A fitted model's guesses for materials that may not exist.

intermetallic HfAgGa [P-6m2, No. 187] by ML-r2SCAN meta-GGA -> mean imaginary part of the interband dielectric function from 800 to 2500 nm 25.0
cesium rubidium thallium antimonide CsRbTlSb [Imm2, No. 44] by ML-HSE06 hybrid DFT -> predicted minimum direct energy gap 0.76 eV
tetragonal CoPt(100)/hexagonal LaSeF(10-14), fit 3 by ML-r2SCAN+rVV10 with HSE06 band edges (remark: this method failed a lab check) -> Schottky barrier Φ<sub>p</sub> 1.95 eV
magnesium palladium silicide Mg<sub>3</sub>Pd<sub>7</sub>Si<sub>4</sub> [C2/m, No. 12] by ML-r2SCAN meta-GGA -> reflectance at a wavelength of 633 nm 61.1 %
MoGe<sub>5</sub>Ga<sub>4</sub> [P4/mmm, No. 123] by ML-r2SCAN meta-GGA -> second-order elastic constant C<sub>13</sub> 48 GPa
CoAl2Se4 [C2/c], at 300 K by ML-r2SCAN+U -> percentage contribution of tunneling to thermal conductivity 3.9
intermetallic AuRh<sub>6</sub>Zn<sub>5</sub> [Cmmm, No. 65] by ML-r2SCAN meta-GGA -> electronic density of states at the Fermi level N(E<sub>F</sub>) 0.706 per eV per atom
niobium oxide Nb<sub>21</sub>O<sub>8</sub> [I4/m, No. 87], V<sub>O</sub> (q = 0), O-rich by ML-r2SCAN meta-GGA -> total magnetic moment change ΔM 0.00 Bohr magnetons
C<sub>13</sub>H<sub>10</sub>BrF<sub>5</sub>O<sub>8</sub> [P1, No. 1] by ML-r2SCAN+rVV10 shifted to the HSE06 gap -> index of refraction at 589 nm 1.64
intermetallic La<sub>3</sub>MgPt<sub>8</sub> [P2<sub>1</sub>/m, No. 11] by ML-r2SCAN meta-GGA -> reflectance at a wavelength of 650 nm 54.3 %
CdHCl3 [P21] by ML-r2SCAN+rVV10 -> net magnetic moment μ 0.000 μB per atom
potassium bismuth copper fluoride KBiCu<sub>2</sub>F<sub>8</sub> [I422, No. 97], (001) slab, from the bulk band edges by ML-r2SCAN meta-GGA -> electron affinity χ 4.26 eV
niobium zinc nickel antimonide NbZnNi<sub>10</sub>Sb<sub>4</sub> [P-3m1, No. 164] by ML-r2SCAN meta-GGA -> phonon free energy F<sub>ph</sub>(600 K) -162 meV atom⁻¹
Cu(111)/CaF<sub>2</sub>(111) interface by ML-r2SCAN+rVV10 -> interlayer distance at the interface 2.42 Å
strontium arsenate (Sr<sub>3</sub>(AsO<sub>4</sub>)<sub>2</sub>) [P31m, No. 157] by ML-r2SCAN meta-GGA -> phonon free energy F<sub>ph</sub>(600 K) -73 meV atom⁻¹
zinc tungsten oxide Zn<sub>2</sub>WO<sub>5</sub> [P-1, No. 2] by ML-r2SCAN+rVV10 -> ρ 6.87 g/cm^3
lead tellurite (PbTeO<sub>3</sub>) [P2<sub>1</sub>, No. 4] by ML-r2SCAN shifted to the HSE06 gap -> direct-transition absorption coefficient α(589 nm) 0.0 per μm
ThTl<sub>10</sub>Cd<sub>3</sub>Te<sub>6</sub>Se<sub>10</sub> [P2<sub>1</sub>, No. 4] by ML-r2SCAN and r2SCAN+rVV10 -> max. polar LO freq. 202 cm^-1
titanium scandium tantalum oxide TiScTaO<sub>6</sub> [P4<sub>2</sub>nm, No. 102] by ML-r2SCAN meta-GGA -> maximum longitudinal piezoelectric stress coefficient 0.48 C/m²
Sc<sub>12</sub>Cu<sub>2</sub>Ag<sub>4</sub>Pd<sub>2</sub>Pt<sub>3</sub>Rh [Pmm2, No. 25] by ML-r2SCAN meta-GGA -> Poisson ratio 0.345
intermetallic Cr<sub>3</sub>FeAg<sub>12</sub> [P4/mmm, No. 123] by ML-r2SCAN meta-GGA -> cohesive energy with SOC 3.03 eV/atom
BaDyAgO3 [P21/m] by ML-HSE06 hybrid DFT -> birefringence Δn 0.060
intermetallic MgMnCo<sub>2</sub>Pt [P4/mmm, No. 123] by ML-r2SCAN meta-GGA -> luminous transmittance of a 10 nm thick film 20.9 %
TiTeO<sub>4</sub> [Pnc2, No. 30] by ML-r2SCAN meta-GGA -> formation enthalpy with spin-orbit coupling -2.13 eV/atom